NbPd6Ga [P4/mmm]; ML-DFT (r2SCAN); bulk modulus: 194 GPa
Ac3Ag3As4 [I-43d], temperature: 300; ML-r²SCAN+rVV10; mean lattice thermal conductivity with one isotope of each element at 300 K by the Boltzmann equation in r2SCAN: 1.34 W/(m K)